These calculated values have been blurred a little, so none is exact

With approximate hybrid DFT (HSE06), we obtain for S on O's site next to Ta on Hf's site in monoclinic HfO2 (P21/c) (remark: the host may rearrange around S_O–Ta_Hf(+7); S_O–Ta_Hf(+7) may not be converged; the host may rearrange around S_O(+6); S_O(+6) may not be converged; a level of S_O–Ta_Hf may be missing) a binding energy (positive if they attract) (S_O(+6) + Ta_Hf(+1) → S_O–Ta_Hf(+7)) of -0.8 eV.
Calculations on a complex of substitutional Cl on the O site and substitutional Zr on the Al site in alpha-aluminum oxide (R-3c) with approximate hybrid DFT (HSE06) (remark: some electrons of Cl_O–Zr_Al(-3) may be the host's own; the host may rearrange around Cl_O(-1)) yield a binding energy (positive if they attract) (Cl_O(-1) + Zr_Al(-1) + e⁻ → Cl_O–Zr_Al(-3)) of 1.38 eV.
Calculations on a complex of substitutional La on the Zr site and substitutional Y on the Zr site in zirconium silicate (ZrSiO4) (I41/amd) with approximate hybrid DFT (HSE06) yield a binding energy (positive if they attract) (La_Zr(0) + Y_Zr(0) → La_Zr–Y_Zr(0)) of -0.02 eV.
With approximate hybrid DFT (HSE06), we obtain for Ca on Ga's site next to Zn on Ga's site in β-Ga2O3 (C2/m) a binding energy (positive if they attract) (Ca_Ga(-1) + Zn_Ga(-1) → Ca_Ga–Zn_Ga(-2)) of -0.39 eV.